{"compound": "LaGaO3/Ba0.5Ca0.5Hf0.25Sn0.75O3 on PbSnO3(001)", "method": "an ML model of a dielectric-dependent hybrid with spin–orbit coupling", "remark": "this method failed a lab check", "conduction-band offset (second layer minus the first layer) [eV]": -0.89}